Output of a DFT surrogate for known or invented materials (not calculations).

hexagonal MnSc<sub>6</sub>S<sub>2</sub> in P-62m, No. 189 by ML-r²SCAN -> figure of merit ρλ along the optimal transport axis 19 ×10⁻¹⁶ Ω m²
tetragonal In<sub>2</sub>Ni<sub>3</sub>Sn<sub>12</sub> in I4/mmm, No. 139 by ML-r²SCAN -> figure of merit ρλ along the optimal transport axis 14 ×10⁻¹⁶ Ω m²
tetragonal Ag<sub>5</sub>Ir<sub>4</sub>Ni in P4/mmm, No. 123 by ML-r²SCAN -> figure of merit ρλ along the optimal transport axis 8 ×10⁻¹⁶ Ω m²
monoclinic Rh<sub>2</sub>NiFe<sub>4</sub>Ca in C2/m, No. 12 by ML-r²SCAN -> figure of merit ρλ along the optimal transport axis 13 ×10⁻¹⁶ Ω m²
Ti5Re2B6 in Cmmm by ML-r²SCAN -> figure of merit ρλ along the optimal transport axis 11 ×10⁻¹⁶ Ω m²
monoclinic ZnIr<sub>2</sub>Ni<sub>8</sub> in C2/m, No. 12 by ML-r²SCAN -> figure of merit ρλ along the optimal transport axis 10 ×10⁻¹⁶ Ω m²
tetragonal Sn<sub>3</sub>AuMg<sub>4</sub> in P4/mmm, No. 123 by ML-r²SCAN -> figure of merit ρλ along the optimal transport axis 8 ×10⁻¹⁶ Ω m²
orthorhombic SnRh<sub>6</sub>Mn<sub>5</sub> in Immm, No. 71 by ML-r²SCAN -> figure of merit ρλ along the optimal transport axis 15 ×10⁻¹⁶ Ω m²
rhombohedral Sc<sub>8</sub>P<sub>3</sub>NSn<sub>3</sub> in R-3m, No. 166 by ML-r²SCAN -> figure of merit ρλ along the optimal transport axis 22 ×10⁻¹⁶ Ω m²
triclinic Au<sub>5</sub>RhPd<sub>4</sub> in P-1, No. 2 by ML-r²SCAN -> figure of merit ρλ along the optimal transport axis 11 ×10⁻¹⁶ Ω m²
monoclinic Al<sub>3</sub>Ta<sub>2</sub>Hf<sub>4</sub>C<sub>3</sub> in C2/c, No. 15 by ML-r²SCAN -> figure of merit ρλ along the optimal transport axis 21 ×10⁻¹⁶ Ω m²
orthorhombic SnPb<sub>3</sub>Ra<sub>4</sub> in Pmm2, No. 25 by ML-r²SCAN -> figure of merit ρλ along the optimal transport axis 71 ×10⁻¹⁶ Ω m²
tetragonal Bi<sub>4</sub>ZnLa<sub>2</sub> in P-4m2, No. 115 by ML-r2SCAN+rVV10 -> figure of merit ρλ along the optimal transport axis 18 ×10⁻¹⁶ Ω m²
monoclinic Co<sub>9</sub>Ga<sub>3</sub>Ti<sub>10</sub>Ta<sub>2</sub>Ba in P2<sub>1</sub>/m, No. 11 by ML-r²SCAN -> figure of merit ρλ along the optimal transport axis 19 ×10⁻¹⁶ Ω m²
orthorhombic AlRu<sub>2</sub>Sr<sub>3</sub>O<sub>9</sub> in Pmmm, No. 47 by ML-r2SCAN+U -> figure of merit ρλ along the optimal transport axis 27 ×10⁻¹⁶ Ω m²
tetragonal InAuNb<sub>2</sub> in I4/mmm, No. 139 by ML-r²SCAN -> figure of merit ρλ along the optimal transport axis 10 ×10⁻¹⁶ Ω m²
tetragonal Al<sub>3</sub>ReNb<sub>4</sub> in I4/mcm, No. 140 by ML-r²SCAN -> figure of merit ρλ along the optimal transport axis 25 ×10⁻¹⁶ Ω m²
orthorhombic Mn<sub>3</sub>Sr<sub>2</sub> in Cmce, No. 64 by ML-r²SCAN -> figure of merit ρλ along the optimal transport axis 27 ×10⁻¹⁶ Ω m²
SrLa3Cu in Cm by ML-r²SCAN -> figure of merit ρλ along the optimal transport axis 28 ×10⁻¹⁶ Ω m²
monoclinic Bi<sub>6</sub>ON<sub>5</sub> in C2/m, No. 12 by ML-r²SCAN -> figure of merit ρλ along the optimal transport axis 25 ×10⁻¹⁶ Ω m²
rhombohedral Zr<sub>2</sub>Pa<sub>3</sub>N<sub>5</sub> in R-3m, No. 166 by ML-r²SCAN -> figure of merit ρλ along the optimal transport axis 12 ×10⁻¹⁶ Ω m²
tetragonal Ir<sub>4</sub>TaGa<sub>2</sub>Ge<sub>3</sub> in P-4m2, No. 115 by ML-r²SCAN -> figure of merit ρλ along the optimal transport axis 16 ×10⁻¹⁶ Ω m²
rhombohedral La<sub>4</sub>AsTe<sub>3</sub> in R-3m, No. 166 by ML-r2SCAN+rVV10 -> figure of merit ρλ along the optimal transport axis 20 ×10⁻¹⁶ Ω m²
rhombohedral CdSr<sub>2</sub>SbO<sub>6</sub> in R-3, No. 148 by ML-r²SCAN -> figure of merit ρλ along the optimal transport axis 33 ×10⁻¹⁶ Ω m²
rhombohedral Ir<sub>3</sub>Sc<sub>4</sub>Se in R32, No. 155 by ML-r2SCAN+rVV10 -> figure of merit ρλ along the optimal transport axis 22 ×10⁻¹⁶ Ω m²
monoclinic PdIn<sub>2</sub>Sb in P2<sub>1</sub>/m, No. 11 by ML-r²SCAN -> figure of merit ρλ along the optimal transport axis 13 ×10⁻¹⁶ Ω m²
hexagonal S<sub>4</sub>SnGaC<sub>2</sub> in P-6m2, No. 187 by ML-r²SCAN -> figure of merit ρλ along the optimal transport axis 22 ×10⁻¹⁶ Ω m²
ScCaPd2 in P4/mmm by ML-r²SCAN -> figure of merit ρλ along the optimal transport axis 11 ×10⁻¹⁶ Ω m²
orthorhombic In<sub>5</sub>Pt<sub>2</sub>Ba in Immm, No. 71 by ML-r²SCAN -> figure of merit ρλ along the optimal transport axis 17 ×10⁻¹⁶ Ω m²
orthorhombic ordered CaGa<sub>0.5</sub>Al<sub>0.5</sub> in Cmcm, No. 63 by ML-r²SCAN -> figure of merit ρλ along the optimal transport axis 14 ×10⁻¹⁶ Ω m²
Ca5RhIn2 in Pbam by ML-r²SCAN -> figure of merit ρλ along the optimal transport axis 25 ×10⁻¹⁶ Ω m²
tetragonal SnK<sub>2</sub>LaGe in I4mm, No. 107 by ML-r²SCAN -> figure of merit ρλ along the optimal transport axis 30 ×10⁻¹⁶ Ω m²